Compound & Symmetry & System & Theory & Remark & Result \\
\hline
CaMg(SnO3)2 & R-3 & H at an interstitial site, growth conditions most conducive to defect formation & ML-r²SCAN with HSE06 band edges & further charges may be stable & midgap formation energy 0.12 eV \\
ordered ZnTe0.5Se0.5 & P3m1 & vacancy on the Te sublattice, growth conditions most conducive to defect formation & ML-r²SCAN with HSE06 band edges & further charges may be stable & midgap formation energy 1.66 eV \\
BaSi2Te5 & P213 & interstitial Li & an ML model of the study of a defect (r²SCAN+rVV10, against HSE06's band edges) & further charges may be stable & ΔH_f of the defect at E_F = E_VBM + E_g/2 in its most favorable growth limit 0.55 eV \\
magnesium selenite & Pnma & substitutional Al impurity at the Mg site, growth conditions most conducive to defect formation & ML-r²SCAN with HSE06 band edges & further charges may be stable & midgap formation energy 1.88 eV \\
TlLaS2 & R-3m & substitutional Ge impurity at the S site & an ML model of the study of a defect (r²SCAN+rVV10, against HSE06's band edges) & further charges may be stable & ΔH_f of the defect at E_F = E_VBM + E_g/2 in its most favorable growth limit 3.10 eV \\
MgZn2S3 & Cc & interstitial Zn, in the growth that favours it most & ML-r²SCAN with HSE06 band edges & further charges may be stable & midgap formation energy 1.89 eV \\
Zn3W2O9 & P21/m & Cl at an interstitial site & an ML model of the study of a defect (r²SCAN, against HSE06's band edges, with one trapped carrier's self-interaction removed) & further charges may be stable & ΔH_f of the defect at E_F = E_VBM + E_g/2 in its most favorable growth limit 1.98 eV \\
tin dioxide & Pca21 & substitutional Ga impurity at the Sn site & an ML model of the study of a defect (r²SCAN, against HSE06's band edges) & further charges may be stable & ΔH_f of the defect at E_F = E_VBM + E_g/2 in its most favorable growth limit 1.77 eV \\
Ag3Cu3P2S8 & P1 & substitutional Cd impurity at the Ag site, growth conditions most conducive to defect formation & ML-r²SCAN with HSE06 band edges & further charges may be stable & midgap formation energy 0.97 eV \\
MgBeAl3BO8 & Pmn21 & interstitial H & an ML model of the study of a defect (r²SCAN, against HSE06's band edges) & further charges may be stable & ΔH_f of the defect at E_F = E_VBM + E_g/2 in its most favorable growth limit 1.92 eV \\
Sr2GaAlSe5 & Cmc21 & substitutional N impurity at the Se site, growth conditions most conducive to defect formation & ML-r²SCAN+rVV10 with HSE06 band edges & further charges may be stable & midgap formation energy 2.59 eV \\
chalcopyrite magnesium germanium arsenide & - & substitutional B impurity at the Ge site & an ML model of the study of a defect (r²SCAN, against HSE06's band edges) & further charges may be stable & ΔH_f of the defect at E_F = E_VBM + E_g/2 in its most favorable growth limit 1.26 eV \\